Room-temperature ML-estimated elastic constant C33 of hexagonal V0.1P0.9Se2 (P63/mmc, #194): 26.3 GPa